Estimates from a network trained on simulations for known or invented materials (not simulated directly).

Task: estimate the ML-r²SCAN result for Pt3Ru on amorphous ZrO2 (remark: a learned potential made the glass).
Answer: work of adhesion Wad for rigid separation 1.67 J/m^2

Task: estimate the ML-r2SCAN+rVV10 result for the Hg₂MgTe₃ (133̄) surface (Cc).
Answer: surface energy γ 0.32 J/m^2

Task: estimate the ML-r2SCAN+rVV10 result for In₆PbCl₈ (R3̄).
Answer: formation energy from the elements -1.07 eV/atom

Q: What does ML-r2SCAN with HSE06 band edges give for the TiSe–Si(111) interface (remark: this method failed a lab check)?
A: The n-type Schottky barrier is 0.44 eV.

Q: What does ML-r2SCAN with HSE06 band edges give for a N atom occupying an O lattice site in ZrSrO₃ (R3̄c) (remark: further charges may be stable)?
A: The (+/0) donor level above the valence band is 1.80 eV.

Task: estimate the ML-r²SCAN result for Al₂ZnBa (R3̄m).
Answer: formation energy from the elements -0.24 eV/atom

Q: What does ML-r²SCAN give for amorphous Ti55Zr45 (remark: a learned potential made the glass; the modulus is about 15% above a fully relaxed glass's)?
A: The tensile modulus is 71 GPa.

Q: What does ML-r2SCAN+rVV10 give for Zr₆GeTcHf₁₆O₄₈ (P1)?
A: The formation energy from the elements is -3.63 eV/atom.

Task: estimate the ML-HSE06 + SOC result for the InAs₁₋ₓPₓ (x = 0.375)/In₀.₅Al₀.₅As₀.₀₆₂₅P₀.₉₃₇₅ heterojunction on a (001) In₀.₃₇₅Ga₀.₆₂₅As substrate (remark: this method failed a lab check).
Answer: conduction band discontinuity ΔEc (positive if higher in In₀.₅Al₀.₅As₀.₀₆₂₅P₀.₉₃₇₅) 0.64 eV

Task: estimate the ML-r²SCAN result for InTiS2 (R-3m).
Answer: average linear thermal expansivity at T = 300 K 21.1 ppm/K

Q: What does ML-r2SCAN+rVV10 give for AcNaSe₂ (R3̄m) (remark: without LO-TO splitting)?
A: The highest phonon wavenumber at q = 0 (without LO–TO splitting) is 171 cm^-1.

Q: What does ML-r2SCAN+rVV10 give for the (100) surface of TiTaGe2 (Pmc21)?
A: The work function Φ is 4.26 eV.

Q: What does ML-HSE06 + SOC give for the AlₓGa₁₋ₓSb (x = 0.75)/AlₓGa₁₋ₓSb (x = 0.25) heterojunction on a (001) InP substrate (remark: this method failed a lab check)?
A: The conduction band discontinuity ΔEc (positive if higher in Al₀.₂₅Ga₀.₇₅Sb) is 0.06 eV.

Q: What does ML-r2SCAN+rVV10 give for 2L-FeBr₂ (remark: this method failed a lab check)?
A: The separation energy per unit area is 0.214 J/m^2.

Q: What does ML-r²SCAN give for HfAu₂O₅ (Pmn2₁)?
A: The shear modulus G is 42.9 GPa.

Task: estimate the ML-r2SCAN and HSE06 result for Ti₂RaO₅ (Pnma).
Answer: static dielectric constant ε0 18.4

Q: What does ML-r2SCAN+U and HSE06 give for CaB2O5 (Cmcm)?
A: The static dielectric constant ε0 is 5.57.

Q: What does ML-r²SCAN give for V6PdSb (Pm-3)?
A: The shear modulus G is 77 GPa.

Task: estimate the ML-r²SCAN result for a pair of Fe_Mo and Mo_Fe antisite defects in Mo₁₂CrFe₇O₄₈ (P1) (charge: 0).
Answer: formation energy of a pair of neighbouring anti-site defects 2.82 eV

Task: estimate the ML-HSE06 result for an Y-on-Li antisite defect in YSm₂LiTe₅ (Immm) (remark: further charges may be stable; 4f levels left out).
Answer: (0/-) acceptor level above the valence band 1.44 eV

Task: estimate the ML-HSE06 result for C6H11V13N2Mn6 (C2).
Answer: estimated bandgap 0.00 eV

Task: estimate the ML-r2SCAN+rVV10 result for a dilute As solute in Sb (R-3m).
Answer: impurity solution energy relative to its pure element 0.11 eV

Q: What does ML-r²SCAN give for Ba₂CaScB₃O₉ (P1̄)?
A: The estimated bandgap is 4.98 eV.

Q: What does ML-r2SCAN+rVV10 with HSE06 band edges give for the cubic GeTe(111)/tetragonal LiOH(001) interface?
A: The valence band discontinuity ΔEv (positive if higher in GeTe) is 2.58 eV.